Surrogate-model predictions for possibly hypothetical materials (not calculations):

Calculations on Li_Hg in GaHg2CuS4 (space group I-4) with ML-r2SCAN with HSE06 band edges (remark: further charges may be stable) yield an ε(-/0) − Ev of 0.02 eV.
Calculations on Cr_Ga in gallium arsenate (space group P3121) with ML-r2SCAN with HSE06 band edges (remark: further charges may be stable) yield an ε(-/0) − Ev of 5.25 eV.
With ML-DFT-HSE06, we obtain for S_F in HfBa3F10 (space group Cmcm) (remark: further charges may be stable) an ε(-/0) − Ev of 4.49 eV.
Calculations on Hg_Cd in CdHg2SiTe4 (space group Pmn21) with ML-r2SCAN with HSE06 band edges (remark: further charges may be stable) yield an ε(-/0) − Ev of 1.12 eV.
Calculations on Sn_Ga in ordered Ga0.25Al0.75As (space group P-43m) with ML-DFT-HSE06 (remark: further charges may be stable) yield an ε(-/0) − Ev of 2.06 eV.
Calculations on Al_Mg in ordered MgTe0.5S0.5 (space group I-42d) with ML-r2SCAN+rVV10 with HSE06 band edges (remark: further charges may be stable) yield an ε(-/0) − Ev of 3.13 eV.
With ML-DFT-HSE06, we obtain for Ni on Mg's site in MgSiAs2 (space group I-42d) (remark: further charges may be stable) an ε(-/0) − Ev of 1.05 eV.
With ML-DD-RSH-CAM, we obtain for Sr_Ag in Bi2Ag3RbCs2 (space group R-3m) (remark: further charges may be stable) an ε(-/0) − Ev of 1.88 eV.
Calculations on Ti_Ac in AcAgO2 (space group C2/c) with ML-DD-RSH-CAM (remark: further charges may be stable) yield an ε(-/0) − Ev of 3.80 eV.
With ML-DFT-HSE06, we obtain for As on Sn's site in BeSnAs2 (space group I-42d) (remark: further charges may be stable) an ε(-/0) − Ev of 1.07 eV.
Calculations on Ba_Al in Al2BaB4O10 (space group P21/c) with ML-r2SCAN with HSE06 band edges (remark: further charges may be stable) yield an ε(-/0) − Ev of 2.21 eV.
Calculations on Mn on Th's site in ThOSe (space group P4/nmm) with ML-DFT-HSE06 (remark: further charges may be stable) yield an ε(-/0) − Ev of 0.00 eV.
Calculations on V_S in Zn2Ba2O2SeS (space group P3m1) with ML-r2SCAN with HSE06 band edges (remark: further charges may be stable) yield an ε(-/0) − Ev of 2.83 eV.
Calculations on Tl_Te in BiTlTeSe (space group R3m) with ML-DFT-HSE06 (remark: further charges may be stable) yield an ε(-/0) − Ev of 0.07 eV.
Calculations on O_Sb in ordered In0.25Al0.75Sb (space group P-43m) with ML-r2SCAN+rVV10 with HSE06 band edges (remark: further charges may be stable) yield an ε(-/0) − Ev of 0.56 eV.
With ML-DFT-HSE06, we obtain for a vanadium-on-zirconium substitution in zirconia (space group P42/nmc) (remark: further charges may be stable) an ε(-/0) − Ev of 2.80 eV.
Calculations on Ge vacancy in Zn2GeSe4 (space group I-4) with ML-DFT-HSE06 (remark: further charges may be stable) yield an ε(-/0) − Ev of 1.54 eV.
With ML-DD-RSH-CAM, we obtain for Ge_As in AlMgAsSe (space group R3m) (remark: further charges may be stable) an ε(-/0) − Ev of 1.28 eV.
With ML-r2SCAN with HSE06 band edges, we obtain for V_Hg in SnHgCs2 (space group Cmcm) (remark: further charges may be stable) an ε(-/0) − Ev of 0.48 eV.
With ML-r2SCAN with HSE06 band edges, we obtain for N_O in lanthanum oxide (space group C2/m) (remark: further charges may be stable) an ε(-/0) − Ev of 2.06 eV.
Calculations on Al_Ge in zinc germanium arsenide (space group I-42d) with ML-r2SCAN with HSE06 band edges (remark: further charges may be stable) yield an ε(-/0) − Ev of 0.01 eV.
With ML-DFT-HSE06, we obtain for Sb_i in ordered AlAs0.25Sb0.75 (space group P-43m) (remark: further charges may be stable) an ε(-/0) − Ev of 0.93 eV.
Calculations on Mn_As in RbGe3As3 (space group Pnma) with ML-r2SCAN+rVV10 with HSE06 band edges (remark: further charges may be stable) yield an ε(-/0) − Ev of 0.46 eV.
With ML-r2SCAN with HSE06 band edges, we obtain for Sb_i in MnLiSb (space group P4/nmm) (remark: further charges may be stable) an ε(-/0) − Ev of 0.71 eV.